{"compound": "In₀.₆₈₇₅Al₀.₃₁₂₅As₀.₈₇₅P₀.₁₂₅/In₀.₆₂₅Ga₀.₃₇₅As₀.₁₂₅P₀.₈₇₅ heterostructure grown on InP(001)", "method": "ML-HSE06 + SOC", "remark": "this method failed a lab check", "conduction band discontinuity ΔE_c (positive if higher in In₀.₆₂₅Ga₀.₃₇₅As₀.₁₂₅P₀.₈₇₅) [eV]": 0.03}
{"compound": "La₂₄H₂₀Cl₂CuN₄S₄", "space_group": "P-1", "method": "ML-r²SCAN+rVV10", "predicted VBM–CBM gap [eV]": 0.00}
{"compound": "Sr₂Hf₄In₃C₄N₅", "space_group": "C2/m", "method": "ML-r2SCAN meta-GGA", "bulk modulus [GPa]": 111}
{"compound": "(001)-oriented Ir₃Pd₃Zn surface", "space_group": "Cmcm", "method": "ML-r2SCAN meta-GGA", "WF [eV]": 4.81}
{"compound": "RbHoS₂", "space_group": "P6₃/mmc", "method": "ML-r²SCAN+rVV10", "remark": "without LO-TO splitting", "top zone-centre optical mode [cm^-1]": 295}
{"compound": "CdZnGa₃As₃S₂", "space_group": "Pmn2₁", "system": "S vacancy (V(S))", "method": "ML-r²SCAN with HSE06 band edges", "remark": "further charges may be stable", "transition level ε(−/0) measured from the VBM [eV]": 1.23}
{"compound": "Ca4MnN4", "space_group": "P-1", "system": "N vacancy", "method": "ML-HSE06 hybrid DFT", "remark": "further charges may be stable", "transition level ε(0/+) measured from the VBM [eV]": 1.05}
{"compound": "RuO₂(101) (rutile structure)–Cd(0001) interface", "method": "ML-r²SCAN+rVV10", "remark": "this method failed a lab check", "interfacial cleavage energy [J m-2]": 1.25}